# Properties predicted by machine learning (not first-principles results)

* triclinic AmTaSiAgMoO$_{11}$ (space group P1, triclinic): ML-r2SCAN high-frequency dielectric constant 5.39
* tetragonal ThNBr (space group P4/nmm, tetragonal): ML-HSE06 high-frequency dielectric constant 5.43
* trigonal ordered Ba$_{0.25}$Ca$_{0.75}$Ra$_{2}$Te$_{0.75}$S$_{2.25}$ (space group P$\bar{3}$m1, trigonal): ML-HSE06 high-frequency dielectric constant 4.65
* monoclinic RuAsS (space group P2$_{1}$/c, monoclinic): ML-r2SCAN high-frequency dielectric constant 17.6